Neural-network predictions (not first-principles results).

We ran ML-r2SCAN with HSE06 band edges on the Al_Si defect in MgSiP2 [Pna2_1] (remark: further charges may be stable) and found that its acceptor ionization energy (0/-) is 0.2 eV.